Machine-learning estimates:

When La on Ba's site in Ba3AlP3 (Cmce) is calculated with ML-r2SCAN+rVV10 with HSE06 band edges (remark: further charges may be stable), the donor ionization energy (0/+) is 0.0 eV.